- cubic Cu3Sn (space group Pm-3m), neutral Va(Sn), Sn-rich: ML-DFT (r2SCAN) defect formation enthalpy ΔHf 0.8 eV